Surrogate-model predictions

According to estimated hybrid DFT (HSE06), a Li interstitial neighboring a F interstitial (Li_i–F_i) in ferroelectric orthorhombic hafnia has a complex binding energy (Fermi level at the host's own trapped hole's level, energy cost of separating the pair) of -0.09 eV.